# Learned estimates of DFT results for known or invented materials

Crystal	Space group	Theory	no(589 nm)
AgCuPO4	No. 82	ML-r²SCAN shifted to the HSE06 gap	2.25
Rb2Li4Co2O5	No. 136	ML-r²SCAN+U shifted to the HSE06 gap	1.85